Approximate values: calculated results with some random noise added.

System: Ca on Al's site next to Zn on Al's site in wurtzite AlN (P63mc); functional: approximate r2SCAN; E(d = 4.37 Å) − E(nearest pair) for q = -2 (lowest found): -0.1 eV.
Within approximate r²SCAN (VASP, relaxed), the change in electron barrier height (ΔΦ_B,n) for the P dopant occupying Si site 1 in layer 2 of an amorphous Ti0.50(Si,Ge)0.50 contact to Si0.5Ge0.5 (2 Ge and 2 Si nearest neighbors, sample 14) comes to about -0.26 eV.
For Co3Al on amorphous Al2O3 (remark: a learned potential made the glass), the work of adhesion W_ad for rigid separation expected from approximate r2SCAN is about 1.76 J m⁻².
Our approximate r2SCAN estimate of the segregation energy from bulk In0.5Ga0.5P for F as an interstitial at the interface of In0.5Ga0.5P on GaAs(001) (1.56×10¹⁴ per cm²) is about -0.2 eV.
Our approximate r2SCAN estimate of the relative energy E_rel at the germanium site in the 1st atomic plane of Si0.5Ge0.5 (main interface site taken as zero) for Tl in place of Ge or Si at the interface of Si0.5Ge0.5 on Si(111) (1.95×10¹⁴ per cm²) (remark: the alloy is an ordered stand-in) is about 0.01 eV.
The approximate r²SCAN+rVV10 result for the separation work of cubic ErMg(110)/monoclinic BiSe2(100) (remark: this method failed a lab check: work of separation) is 2.42 J m⁻².
With exchange and correlation described by approximate HSE06 + SOC, the band offset CBM(GaN) − CBM(In0.1875Al0.6875Ga0.125N) for In0.1875Al0.6875Ga0.125N/GaN on Mg0.3125Zn0.6875O(10−10) is about -0.1 eV.
Approximate PBE0 E_bind (F_O^+ + v_Al^3- -> (F_O–v_Al)^2-, > 0 is attractive) for the v_Al-F_O complex in theta-aluminium oxide (C2/m) (remark: v_Al(-3) may not be converged): about 3.02 eV.
Approximate r²SCAN+rVV10 with HSE06 band edges | a hexagonal C(0001)/orthorhombic BaSi2O5(100) stack (remark: this method failed a lab check: a barrier's change between two metals on one substrate) | n-type barrier height | 5.1 eV
For the ideal work of separation (W_sep) for V(110) on rutile-structured SnO2(110) (remark: the interface didn't stay intact; this method failed its lab check), the approximate r²SCAN+rVV10 value is about 4.75 J m⁻².
